Machine-learning estimates, not calculations

ML-estimated HSE06 predicts that Pd hopping between interstitial positions in orthorhombic YF3 (Pnma) (orthorhombic, charge state 0) has a migration barrier of 0.75 eV. surrogate HSE06 gives a pair made of substitutional Bi and an interstitial Cu atom in diamond cubic Si (Fd-3m) a complex binding energy for Bi(Si)⁰ + Cu(i)⁰ → (Bi(Si)-Cu(i))⁰ (positive if bound) of 0.31 eV. ML-HSE06 predicts that Cr migration by the interstitial mechanism in ZrO2 (P42/nmc) (tetragonal, charge +3) has a migration barrier of 2.47 eV. ML-HSE06 gives La on Mo's site next to interstitial N in 2H-MoS2 (P63/mmc) a complex binding energy for neutral pair from neutral constituents (positive if bound) of 1.38 eV. surrogate HSE06 predicts that a pair made of substitutional Au and substitutional Br in cubic diamond (C) (remark: shallow levels aren't counted) has a (+2/+1) CTL above the VBM of 1.15 eV. ML-r²SCAN gives vacancy-mediated Hf diffusion on the Si sublattice in orthorhombic NiSi (Pnma) (orthorhombic) a migration barrier of 1.86 eV. ML-r²SCAN gives vacancy-mediated Pd diffusion on the Ta sublattice in cubic TaC (Fm-3m) (rock-salt) a migration barrier of 4.48 eV. surrogate HSE06 gives vacancy-mediated La diffusion on the Zn sublattice in hexagonal ZnO (P6_3mc) (wurtzite, charge state -1) a migration barrier of 1.61 eV. ML-predicted HSE06 gives a pair made of a Cl substitutional on P and a Sn substitutional on In in zincblende InP (F-43m) a complex binding energy for Cl(P)⁺² + Sn(In)⁺¹ → (Cl(P)-Sn(In))⁺³ (positive if bound) of -0.89 eV. ML-HSE06 predicts that a pair made of an As substitutional on C and an O substitutional on C in 4H-SiC (remark: shallow levels aren't counted) has a (+3/+1) CTL above the VBM of 1.31 eV. surrogate HSE06 gives a pair made of a La substitutional on Hf and an interstitial N atom in m-HfO2 a complex binding energy for La(Hf)⁻¹ + N(i)⁻¹ → (La(Hf)-N(i))⁻² (positive if bound) of 0.16 eV. ML-predicted HSE06 gives a pair made of a S substitutional on P and an interstitial vanadium atom in zincblende GaP (F-43m) a complex binding energy for S(P)⁺¹ + vanadium(i)⁰ + e⁻ → (S(P)-vanadium(i))⁰ (positive if bound) of 0.49 eV. ML-r²SCAN predicts that Ga hopping between interstitial positions in tetragonal ZrSiO4 (I4_1/amd) (zircon-type, charge state +3) has a migration barrier of 0.3 eV. surrogate HSE06 predicts that a pair made of a Hf substitutional on Ga and a Mo substitutional on Ga in beta-Ga2O3 (C2/m) (remark: shallow levels aren't counted) has a (+2/+1) CTL below the CBM of 1.43 eV. surrogate r²SCAN gives C migration by the interstitial mechanism in GeO2 (P3121) (α-quartz, charge 0) a migration barrier of 1.52 eV. ML-estimated HSE06 gives a pair made of a Fe substitutional on Al and a Hf substitutional on Al in w-AlN (remark: shallow levels aren't counted) a (−1/−2) CTL above the VBM of 5.57 eV. ML-HSE06 gives Fe on Al's site next to interstitial Co in α-Al2O3 (R-3c) a complex binding energy for neutral pair from neutral constituents (positive if bound) of 3.67 eV. surrogate HSE06 gives Sb hopping between interstitial positions in cubic Cu2O (Pn-3m) (cuprite, charge state +1) a migration barrier of 0.62 eV. ML-estimated HSE06 predicts that As on Ga's site next to Ca on Zn's site in InGaZnO4 (P2/m) (an ordered alloy) (remark: shallow levels aren't counted) has a (+2/0) CTL above the VBM of 2.7 eV. ML-r²SCAN predicts that vacancy-mediated Li diffusion on the Ge sublattice in cubic Ge (Fd-3m) (diamond-cubic, charge state +1) has a migration barrier of 1.02 eV. ML-predicted HSE06 predicts that Sb on Ti's site next to interstitial F in rutile TiO2 (P42/mnm) has a complex binding energy for neutral pair from neutral constituents (positive if bound) of 2.39 eV. ML-estimated r²SCAN predicts that Mn hopping between interstitial positions in hexagonal GaN (P6_3mc) (wurtzite, charge state +1) has a migration barrier of 1.22 eV. ML-estimated r²SCAN predicts that In hopping between interstitial positions in cubic Y3Al5O12 (Ia-3d) (garnet, charge state +1) has a migration barrier of 0.82 eV. ML-HSE06 gives a vacancy of O next to a vacancy of Si in HfSiO4 (I41/amd) (remark: shallow levels aren't counted) a (0/−2) CTL above the VBM of 2.67 eV. ML-HSE06 gives Ca on Sc's site next to Ga on O's site in cubic Sc2O3 (Ia-3) a complex binding energy for Ca(Sc)⁻¹ + Ga(O)⁺⁵ → (Ca(Sc)-Ga(O))⁺⁴ (positive if bound) of 1.88 eV. surrogate HSE06 gives a pair made of a C substitutional on Ca and a N substitutional on F in α-CaF2 (remark: shallow levels aren't counted) a (+1/0) CTL above the VBM of 3.42 eV. estimated HSE06 gives a pair made of a Cu substitutional on Ga and a Mg substitutional on Ga in zincblende GaSb (F-43m) a complex binding energy for Cu(Ga)⁻² + Mg(Ga)⁻¹ → (Cu(Ga)-Mg(Ga))⁻³ (positive if bound) of -0.44 eV. ML-HSE06 predicts that a pair made of a native O interstitial and an interstitial vanadium atom in A-type La2O3 has a complex binding energy for EF at midgap (positive if bound) of 1.53 eV. surrogate r²SCAN predicts that Te hopping between interstitial positions in orthorhombic Si2N2O (Cmc2_1) (orthorhombic, charge state -2) has a migration barrier of 1.03 eV. estimated HSE06 predicts that a pair made of a Cl substitutional on N and a Ga substitutional on B in h-BN (P6_3/mmc) has a complex binding energy for Cl(N)⁰ + Ga(B)⁰ → (Cl(N)-Ga(B))⁰ (positive if bound) of 2.51 eV. ML-predicted r²SCAN gives vacancy-mediated Y diffusion on the Cu sublattice in cubic Cu (Fm-3m) (fcc) a migration barrier of 1.11 eV. ML-predicted r²SCAN gives F hopping between interstitial positions in tetragonal ordered In0.5Ga0.5As (P-4m2) (ordered zinc-blende, charge state +1) a migration barrier of 1.05 eV.